As6Te42Se52 glass (at.%) by ML-r2SCAN with HSE06's shift (remark: a learned potential made the glass; this method failed a lab check) => predicted Tauc gap 0.78 eV
Na2 Se4 Si1 Zn1 (I-4) by ML-r2SCAN => electron effective mass 0.257 m_e